Formula  Functional  Remark  Electron barrier [eV]
monolayer GaS contacted by Ir(100)  ML-r2SCAN+rVV10 with HSE06 band edges  this method failed a lab check  1.04
monolayer phosphorene contacted by Ir(111)  ML-r2SCAN+rVV10 with HSE06 band edges  this method failed a lab check  0.39
monolayer InSe contacted by Rh(100)  ML-r2SCAN+rVV10 with HSE06 band edges  this method failed a lab check  0.70
monolayer α-In2Se3 (tetrahedral In down) on ZrTe2  ML-r2SCAN+rVV10 with HSE06 band edges  this method failed a lab check  1.02